Surrogate-model predictions

We ran ML-predicted HSE06 on the zirconium-tin pair (Zr_Al–Sn_Al) in corundum (aluminum oxide) and found that its binding energy (positive if they attract) (Sn_Al(-1) + Zr_Al(0) → Sn_Al–Zr_Al(-1)) is 1.14 eV. We ran surrogate HSE06 on the strontium-aluminum pair (Sr_Hf–Al_Hf) in monoclinic hafnia and found that its binding energy (positive if they attract) (Al_Hf(0) + Sr_Hf(0) → Al_Hf–Sr_Hf(0)) is 1.73 eV. We ran ML-predicted HSE06 on the nitrogen-hafnium pair (N_i–Hf_Ga) in zinc-blende gallium arsenide and found that its binding energy (positive if they attract) (between neutral defects) is 1.57 eV. We ran surrogate HSE06 on the vacancy-gallium pair (V_La–Ga_La) in hexagonal lanthana in #164 and found that its binding energy (positive if they attract) (Ga_La(0) + v_La(0) → Ga_La–v_La(0)) is 0.51 eV. We ran ML-HSE06 on the lithium-antimony pair (Li_i–Sb_C) in 4H-silicon carbide and found that its binding energy (positive if they attract) (between neutral defects) is 1.27 eV. We ran ML-HSE06 on the chlorine-indium pair (Cl_i–In_Si) in diamond cubic silicon in #227 and found that its binding energy (positive if they attract) (between neutral defects) is 1.66 eV. We ran ML-estimated HSE06 on the yttrium-selenium pair (Y_Ga–Se_N) in wurtzite gallium nitride and found that its binding energy (positive if they attract) (Se_N(+1) + Y_Ga(0) → Se_N–Y_Ga(+1)) is -0.18 eV. We ran surrogate HSE06 on the oxygen-copper pair (O_i–Cu_i) in HZO in #7 (an ordered alloy) and found that its binding energy (positive if they attract) (Cu_i(+1) + O_i(-2) → Cu_i–O_i(-1)) is 0.69 eV. We ran ML-estimated HSE06 on the oxygen-yttrium pair (O_i–Y_Si) in low quartz (silica) and found that its binding energy (positive if they attract) (Y_Si(0) + O_i(0) → Y_Si–O_i(0)) is 1.9 eV. We ran ML-HSE06 on the zirconium-oxygen pair (Zr_Al–O_N) in wurtzite aluminum nitride in #186 and found that its binding energy (positive if they attract) (Fermi level at mid-gap) is -0.6 eV. When the sulfur-lanthanum pair (S_O–La_Zr) in m-zirconium dioxide is calculated with surrogate HSE06, the binding energy (positive if they attract) (La_Zr(-1) + S_O(-1) → La_Zr–S_O(-2)) is 0.31 eV. When P on Ge's site next to interstitial Li in diamond-cubic Ge in Fd-3m is calculated with ML-predicted HSE06, the binding energy (positive if they attract) (between neutral defects) is 0.02 eV. When the hydrogen-potassium pair (H_i–K_Ge) in tetragonal germania is calculated with ML-predicted HSE06, the binding energy (positive if they attract) (K_Ge(-1) + H_i(+1) → K_Ge–H_i(0)) is 1.32 eV. We ran estimated HSE06 on the manganese-boron pair (Mn_Ga–B_Ga) in monoclinic gallium(III) oxide and found that its binding energy (positive if they attract) (B_Ga(0) + Mn_Ga(+1) → B_Ga–Mn_Ga(+1)) is 0.2 eV.